Machine-learning estimates, not calculations

sapphire (aluminum oxide), Cu-Sn pair (Cu_Al–Sn_Al)
functional: estimated HSE06 hybrid DFT
complex binding energy for Cu_Al²⁻ + Sn_Al⁺ -> (Cu_Al–Sn_Al)⁻ (positive if bound): 1.26 eV

BN (boron nitride) in F-43m, #216, P-Co pair (P_N–Co_i)
functional: ML-predicted HSE06 hybrid DFT
complex binding energy for Fermi energy at mid-gap (positive if bound): 0.27 eV

C in Fd-3m, B on C's site next to interstitial Ni
functional: ML-estimated HSE06 hybrid DFT
complex binding energy for B_C⁻ + Ni_i⁺ -> (B_C–Ni_i)⁰ (positive if bound): 1.58 eV

ordered Hf0.5Zr0.5O2 in Pc, #7, Be-Ta pair (Be_Zr–Ta_Hf), compositionally ordered alloy
functional: ML-predicted HSE06 hybrid DFT
complex binding energy for Be_Zr⁺ + Ta_Hf⁺ -> (Be_Zr–Ta_Hf)²⁺ (positive if bound): 0.26 eV